Predictions of a model fitted to DFT for known or invented materials (not first-principles results):

When the (11-2) surface of NaCrO2 (P2/m) is calculated with ML-r²SCAN, the valence band maximum below the vacuum level is 3.45 eV.

We ran ML-r²SCAN+rVV10 on the Bi2CdS4(0001) surface (R-3m) and found that its valence band maximum below the vacuum level is 6.50 eV.

We ran ML-r²SCAN on the (101) surface of LiScOsO4 (Pnma) and found that its valence band maximum below the vacuum level is 3.81 eV.

We ran ML-r²SCAN on the (20-1) surface of Ga3MnO8 (C2) and found that its valence band maximum below the vacuum level is 7.80 eV.

We ran ML-r²SCAN+rVV10 on a (100)-oriented surface of gold(I) iodide (AuI) (Pnma) and found that its valence band maximum below the vacuum level is 5.47 eV.

When the (10-10) surface of Rb2W3Te7I6 (P31m) is calculated with ML-r²SCAN+rVV10, the valence band maximum below the vacuum level is 5.35 eV.

We ran ML-r²SCAN on the (111) surface of PaVO4 (Cmmm) and found that its valence band maximum below the vacuum level is 4.26 eV.

We ran ML-r²SCAN on the (11-23) surface of Tl12CuIn13Se26 (R3) and found that its valence band maximum below the vacuum level is 5.01 eV.

We ran ML-r²SCAN on the Cu4HgSi2S7(110) surface (Cc) and found that its valence band maximum below the vacuum level is 5.10 eV.

We ran ML-r²SCAN+rVV10 on the AgMg2GaTe4(010) surface (Pmn21) and found that its valence band maximum below the vacuum level is 5.68 eV.

When the CrOF(001) surface (Pmmn) is calculated with ML-r²SCAN+rVV10, the valence band maximum below the vacuum level is 7.09 eV.

We ran ML-r²SCAN on the Ra3GaP3(21-30) surface (P63/m) and found that its valence band maximum below the vacuum level is 2.77 eV.

When the Pb3Te2Cl4(101) surface (Pnnm) is calculated with ML-r²SCAN+rVV10, the valence band maximum below the vacuum level is 5.78 eV.

We ran ML-r²SCAN on the Mg3B14C6N8(0001) surface (P-3) and found that its valence band maximum below the vacuum level is 4.64 eV.

We ran ML-r²SCAN on the (110) surface of CuMoO4 (P2/c) and found that its valence band maximum below the vacuum level is 7.58 eV.

When a (111)-oriented surface of zirconia (ZrO2) (Pa-3) is calculated with ML-r²SCAN, the valence band maximum below the vacuum level is 7.20 eV.

We ran ML-r²SCAN+rVV10 on the (100) surface of S7O6F30 (P-1) and found that its valence band maximum below the vacuum level is 9.50 eV.

We ran ML-r²SCAN+rVV10 on the CrMoO5(11-2) surface (C2/c) and found that its valence band maximum below the vacuum level is 7.33 eV.

When the Ra3(AsO4)2(10-14) surface (P-3m1) is calculated with ML-r²SCAN+rVV10, the valence band maximum below the vacuum level is 5.88 eV.

When the (010) surface of Cu2GeBS3I (Pmn21) is calculated with ML-r²SCAN, the valence band maximum below the vacuum level is 5.18 eV.

We ran ML-r²SCAN+rVV10 on the Li2ThGeTe4(001) surface (I-42m) and found that its valence band maximum below the vacuum level is 4.65 eV.

We ran ML-r²SCAN on the (11-20) surface of GaGe3C3N (R3m) and found that its valence band maximum below the vacuum level is 5.28 eV.

When the (10-11) surface of CoGaF6 (R-3) is calculated with ML-r²SCAN, the valence band maximum below the vacuum level is 9.03 eV.

When the Ca2Co3O8(110) surface (C2/m) is calculated with ML-r²SCAN, the valence band maximum below the vacuum level is 5.06 eV.